Machine-learning estimates, not calculations

crystal; space group; system; method; result
quartz-type GeO2; -; Al on Ge's site next to interstitial F; ML-HSE06; binding energy associated with Al_Ge(0) + F_i(0) → Al_Ge–F_i(0) 1.2 eV
wurtzite AlN; P63mc; As in place of one N atom beside Ag replacing an Al atom; estimated HSE06; binding energy (positive if they attract) (between neutral defects) 2.19 eV
silicon; -; Bi_Si-Cd_Si pair; ML-predicted HSE06; reaction energy gain for Bi_Si(+1) + Cd_Si(-2) → Bi_Si–Cd_Si(-1) 1.2 eV
zinc-blende ZnSe; F-43m; nearest-neighbour configuration of one Cu atom in an interstitial position and a single Zn vacancy; surrogate HSE06; binding energy of the -1 complex 1.54 eV
monoclinic HfO2; P21/c; 1NN complex of a single C interstitial with the F-on-O substitution; surrogate HSE06; binding energy (Fermi level at the host's own trapped hole's level) -0.95 eV
wurtzite GaN; -; nearest-neighbor pair of Si replacing a N atom and substitutional Mg on the Ga sublattice; ML-predicted HSE06; fixed-charge binding energy for Mg_Ga(-1) + Si_N(+1) → Mg_Ga–Si_N(0) 0.54 eV
3C-SiC; -; Te_C-N_i complex; ML-predicted HSE06; association energy for Te_C(+2) + N_i(0) → Te_C–N_i(+2) -0.47 eV
zinc-blende GaAs; F-43m; single H interstitial paired with Li on the Ga sublattice at nearest-neighbour distance; ML-estimated HSE06; binding energy (positive if they attract) (Li_Ga(-1) + H_i(+1) → Li_Ga–H_i(0)) 1.1 eV
C; Fd-3m; extra, interstitial Cr atom beside O substituting for C; ML-predicted HSE06; complex binding energy, O_C(+1) + Cr_i(+1) → O_C–Cr_i(+2) 2.37 eV
cubic BN; -; B_i defect next to Zr substituting for B; estimated HSE06; binding energy (positive if they attract) (Fermi level at mid-gap) -0.37 eV
β-Ga2O3; -; nearest-neighbor pair of a Be_Ga substitution and arsenic substituting for gallium; surrogate HSE06; binding energy (positive if they attract) (between neutral defects) 2.18 eV
zinc-blende GaP; -; complex of lutetium at a gallium site and sodium replacing a gallium atom; estimated HSE06; binding energy, neutral complex from neutral partners 0.17 eV
tetragonal SrTiO3; -; complex of As substituting for Ti and a Ba_Ti substitution; ML-HSE06; binding energy (positive if they attract) (As_Ti(+1) + Ba_Ti(-2) → As_Ti–Ba_Ti(-1)) 0.29 eV
diamond-cubic Ge; Fd-3m; Bi at a site normally held by Ge paired with substitutional Te on the Ge site at nearest-neighbour distance; estimated HSE06; binding energy (attraction positive) for Bi_Ge(+1) + Te_Ge(+2) → Bi_Ge–Te_Ge(+3) -0.69 eV
bixbyite In2O3; Ia-3; complex of one Ti atom in place of a host In atom and one Mo atom in place of a host In atom at nearest-neighbour separation; estimated HSE06; binding energy of the +4 complex -0.76 eV
2H-WSe2; P63/mmc; 1NN complex of the Ge-on-W substitution with a single B atom replacing W; ML-HSE06; energy lowering upon pairing, B_W(-1) + Ge_W(0) → B_W–Ge_W(-1) 0.19 eV
In0.5Ga0.5As, with In and Ga in alternate (001) planes (the real alloy is mostly random); -; interstitial N atom with substitutional B on the Ga site as its nearest neighbour; estimated HSE06; binding energy (positive if they attract) (Fermi level at mid-gap) 0.66 eV
wurtzite BeO; P63mc; lithium interstitial beside tungsten replacing a beryllium atom; ML-HSE06; binding energy (positive if they attract) (between neutral defects) 2.55 eV
β-Si3N4; -; complex of the Ag-on-Si substitution and a single Zr atom replacing Si at nearest-neighbour separation; estimated HSE06; binding energy for E_F pinned at mid-gap 0.34 eV
hafnon, HfSiO4; -; Si on the Hf site beside Al on the Hf site; surrogate HSE06; neutral-state association energy 0.66 eV
alpha-Al2O3; R-3c; interstitial Ni atom immediately neighbouring a single Lu atom replacing Al; ML-estimated HSE06; E_B (neutral) 0.31 eV
orthorhombic Si2N2O; -; S occupying one N site and the V_N defect on neighbouring sites; ML-estimated HSE06; binding energy of the pair in charge state +2 -0.44 eV
alpha-quartz SiO2; -; C_Si-K_Si pair; ML-HSE06; binding energy when E_F lies at the conduction band's bottom 1.09 eV
2H-MoS2; P63/mmc; nearest-neighbour configuration of one Mo atom in an interstitial position and the Al-on-Mo substitution; surrogate HSE06; reaction energy gain for Al_Mo(-2) + Mo_i(+1) → Al_Mo–Mo_i(-1) 2.64 eV
HfZrO4; Pc; substitutional Zn on the Zr site and one Mg atom in place of a host Zr atom side by side, an ordered alloy; estimated HSE06; binding energy in the neutral charge state 1.42 eV
monoclinic ZrO2; -; Sb in place of one Zr atom next to Se replacing an O atom; estimated HSE06; binding energy associated with Sb_Zr(+1) + Se_O(+2) → Sb_Zr–Se_O(+3) -0.12 eV
rock-salt MgO; -; Li on Mg's site next to interstitial Cl; ML-HSE06; energy lowering upon pairing, Li_Mg(-1) + Cl_i(0) → Li_Mg–Cl_i(-1) 0.58 eV
InGaZnO4; P2/m; La_In substitution beside a F_O substitution, an ordered alloy; ML-estimated HSE06; charge-neutral pair binding energy 0.18 eV
cubic ZnS; -; Fe_Zn-Mn_i pair; surrogate HSE06; binding energy (Fermi level at the conduction band's bottom) 0.52 eV
zinc-blende SiGe; -; nearest-neighbor pair of sulfur replacing a silicon atom and a carbon atom occupying a silicon site, an ordered alloy; estimated HSE06; binding energy with pair and constituents neutral 0.24 eV
wurtzite ZnO; -; Ga-on-Zn substitution immediately neighbouring Ta substituting for Zn; surrogate HSE06; binding energy (Fermi level at the conduction band's bottom) -0.48 eV
ZB InP; -; Y on the In sublattice directly beside La on the In sublattice; ML-predicted HSE06; binding energy of the neutral pair -0.04 eV